Os(0001) on ZnTiO3(10−14) (ilmenite structure)
functional: ML-r²SCAN+rVV10
remark: this method failed a lab check
ideal work of separation (W_sep): 1.66 J m-2

Cu(001) coating on MgF₂(100) (rutile structure)
functional: ML-r²SCAN+rVV10
remark: this method failed a lab check
ideal work of separation (W_sep): 0.38 J m-2

Ba(110) coating on W₂C(101) (ζ-Fe2N structure)
functional: ML-r²SCAN+rVV10
remark: this method failed a lab check
ideal work of separation (W_sep): 2.22 J m-2

Ca(111) coating on CoSi(110) (FeSi structure)
functional: ML-r²SCAN+rVV10
remark: this method failed a lab check
ideal work of separation (W_sep): 2.37 J m-2